Estimates for ideal, clean interfaces

When a cubic LaNi2(111)/B2 HoHg(100) junction is calculated with surrogate r2SCAN+rVV10, the work of separation (WoS) is 2.59 J/m2.

When a tetragonal CdZnTe2(001) [zincblende (100)]/B1 NaI(100) junction is calculated with surrogate r2SCAN+rVV10, the work of separation (WoS) is 0.35 J/m2.

When I4/mmm Mn2Au(001) on Fm-3m K2PdCl6(100) is calculated with surrogate r2SCAN+rVV10 (remark: this method failed a lab check: work of separation), the work of separation (WoS) is 1.76 J/m2.

When Cd(0001) on top of rhombohedral trifluoride-structured AlF3(01−12) is calculated with surrogate r2SCAN+rVV10 (remark: this method failed a lab check: a work of adhesion's change between two substrates), the interfacial cleavage energy is 0.26 J/m2.

We ran surrogate r2SCAN+rVV10 on Ca(001) on top of γ-LiAlO2-structured LiAlO2(100) (remark: this method failed a lab check: a work of adhesion's change between two substrates) and found that its interfacial cleavage energy is 0.49 J/m2.

When Fd-3m C(111) on P4/nmm NaMgAs(001) is calculated with surrogate r2SCAN+rVV10, the work of separation (WoS) is 0.77 J/m2.

We ran surrogate r2SCAN+rVV10 on a L12 ThRh3(110)/CuAu-I-type MnPt(001) junction and found that its work of separation (WoS) is 4.65 J/m2.

When an orthorhombic InBr(010)/monoclinic TaON(11-1) junction is calculated with surrogate r2SCAN+rVV10, the work of separation (WoS) is 0.52 J/m2.

We ran surrogate r2SCAN+rVV10 on an orthorhombic TiSi(110)/D03 LaMg3(100) junction and found that its work of separation (WoS) is 2.2 J/m2.

When an orthorhombic LaScO3(001)/orthorhombic Sr2Nb2O7(010) junction is calculated with surrogate r2SCAN+rVV10, the work of separation (WoS) is 1.23 J/m2.

We ran surrogate r2SCAN+rVV10 on a trigonal MgCl2(0001)/matlockite-type BaHBr(001) junction and found that its work of separation (WoS) is 0.2 J/m2.

We ran surrogate r2SCAN+rVV10 on Ce(111) on Y-ended YB2(0001) (aluminium diboride structure) (remark: this method has passed no lab check, and failed one on pairs that react) and found that its interfacial cleavage energy is 1.79 J/m2.

We ran surrogate r2SCAN+rVV10 on an orthorhombic PdGe(111)/hexagonal Pt2Si3(0001) junction and found that its work of separation (WoS) is 2.43 J/m2.

When Pb(111) on IrO2(101) (rutile structure) is calculated with surrogate r2SCAN+rVV10 (remark: this method has passed no lab check, and failed one on pairs that react), the interfacial cleavage energy is 1.62 J/m2.

We ran surrogate r2SCAN+rVV10 on a hexagonal Mg(10-11)/rhombohedral CaGa2As2(11-20) junction (remark: this method failed a lab check: work of separation) and found that its work of separation (WoS) is 1.24 J/m2.

When I-42m Cu2ZnSiTe4(110) on Pm-3m BaSnO3(100) is calculated with surrogate r2SCAN+rVV10, the work of separation (WoS) is 0.77 J/m2.